MnZr3O (Cmcm), (021) surface by ML-r²SCAN -> γ_surf 1.79 J/m^2
CoGeP2 (I-42d), (001) surface by ML-r²SCAN -> γ_surf 1.02 J/m^2
Na4Ge3Te3N2 (P4mm), (110) surface by ML-r²SCAN -> γ_surf 0.30 J/m^2
Mg5O4S (Cmc2_1), (530) surface by ML-r²SCAN -> γ_surf 1.25 J/m^2
PdO(SO3) (Pna2_1), (010) surface by ML-r2SCAN+rVV10 -> γ_surf 0.53 J/m^2
MnCuB2 (Pmc2_1), (021) surface by ML-r²SCAN -> γ_surf 1.88 J/m^2
Ga3FeO6 (Cmc2_1), (110) surface by ML-r2SCAN+U -> γ_surf 0.90 J/m^2
Fe2MoGe (P4/mmm), (100) surface by ML-r²SCAN -> γ_surf 2.09 J/m^2